Machine-learning estimates, not calculations

Within ML-estimated r2SCAN, Co migration by the vacancy mechanism in SiC (P63mc) (4H, on C's site, paired with a vacancy of C, charge -1) is found to have a migration barrier of 3.98 eV.
Within ML-HSE06, Zr hopping between interstitial positions in Si (silicon) (charge state +1) is found to have a migration barrier of 2.39 eV.
Within ML-predicted r2SCAN, Sb hopping between interstitial positions in wurtzite beryllium oxide (charge state 0) is found to have a migration barrier of 1.33 eV.
Within ML-HSE06, Sn migration by the interstitial mechanism in YOF (R-3m) (rhombohedral, charge 0) is found to have a migration barrier of 1.55 eV.
Pt hopping between interstitial positions in ZnTe (zinc telluride) (charge state +2) was studied in ML-predicted r2SCAN, where its migration barrier equals 0.64 eV.
Sb hopping between interstitial positions in diamond-cubic carbon (charge state -1) was studied in ML-predicted HSE06, where its migration barrier equals 5.88 eV.
H migration by the interstitial mechanism in GeO2 (P42/mnm) (rutile, charge -1) was studied in ML-estimated HSE06, where its migration barrier equals 0.79 eV.
C hopping between interstitial positions in α-quartz silica (charge state +4) was studied in ML-r2SCAN, where its migration barrier equals 1.52 eV.
Sn migration by the vacancy mechanism in CdTe (F-43m) (zinc-blende, on Cd's site, paired with a vacancy of Cd, charge 0) was studied in ML-estimated r2SCAN, where its migration barrier equals 1.43 eV.
V_Si-mediated Zn_Si diffusion in fluorite-type cobalt disilicide was studied in ML-estimated r2SCAN, where its migration barrier equals 1.83 eV.
Within estimated r2SCAN, V_S-mediated N_S diffusion in zinc-blende ZnS (charge state +3) is found to have a migration barrier of 1.72 eV.
Cd migration by the interstitial mechanism in GaAs (F-43m) (zinc-blende, charge +2) was studied in surrogate r2SCAN, where its migration barrier equals 0.52 eV.
Within ML-predicted r2SCAN, Co hopping between interstitial positions in tetragonal zirconia (charge state 0) is found to have a migration barrier of 1.58 eV.
V_Ga-mediated K_Ga diffusion in β-gallium oxide (charge state -5) was studied in ML-estimated HSE06, where its migration barrier equals 2.27 eV.
Vanadium hopping between interstitial positions in bixbyite scandium oxide (charge state +5) was studied in surrogate r2SCAN, where its migration barrier equals 1.85 eV.
V_Hf-mediated Y_Hf diffusion in monoclinic hafnium oxide (charge state -5) was studied in estimated r2SCAN, where its migration barrier equals 2.88 eV.
Within surrogate r2SCAN, V_Al-mediated Li_Al diffusion in corundum alumina (charge state -5) is found to have a migration barrier of 2.17 eV.
Si hopping between interstitial positions in Ge (germanium) (charge state 0) was studied in ML-estimated HSE06, where its migration barrier equals 0.65 eV.
V_P-mediated Cl_P diffusion in InP (indium phosphide) (charge state +3) was studied in ML-estimated r2SCAN, where its migration barrier equals 2.23 eV.
Within ML-predicted r2SCAN, La migration by the vacancy mechanism in AlAs (F-43m) (zinc-blende, on Al's site, paired with a vacancy of Al, charge -3) is found to have a migration barrier of 2.35 eV.
Within surrogate r2SCAN, Ti migration by the interstitial mechanism in WSe2 (P63/mmc) (bulk 2H, charge +2) is found to have a migration barrier of 1.44 eV.
V_N-mediated Cu_N diffusion in WC-type tantalum nitride was studied in ML-estimated r2SCAN, where its migration barrier equals 4.68 eV.
Re hopping between interstitial positions in zircon-type hafnium silicate (charge state +3) was studied in ML-estimated HSE06, where its migration barrier equals 1.43 eV.
La hopping between interstitial positions in hexagonal boron nitride (charge state +3) was studied in ML-predicted r2SCAN, where its migration barrier equals 0.83 eV.
Within ML-predicted r2SCAN, Cu hopping between interstitial positions in bixbyite yttrium oxide (charge state 0) is found to have a migration barrier of 0.75 eV.
N hopping between interstitial positions in rhombohedral lanthanum aluminate (charge state +3) was studied in ML-estimated r2SCAN, where its migration barrier equals 1.11 eV.
Within ML-r2SCAN, V_Ca-mediated Ba_Ca diffusion in fluorite-type calcium fluoride (charge state -2) is found to have a migration barrier of 2.66 eV.
Within ML-estimated HSE06, Ru migration by the interstitial mechanism in MoS2 (P63/mmc) (bulk 2H, charge +2) is found to have a migration barrier of 1.32 eV.
V_Si-mediated Cl_Si diffusion in fluorite-type nickel disilicide was studied in ML-estimated r2SCAN, where its migration barrier equals 1.55 eV.
Al hopping between interstitial positions in tetragonal strontium titanate (charge state +3) was studied in ML-HSE06, where its migration barrier equals 1.08 eV.
Within ML-r2SCAN, V_La-mediated Ba_La diffusion in hexagonal lanthanum oxide (charge state -4) is found to have a migration barrier of 1.96 eV.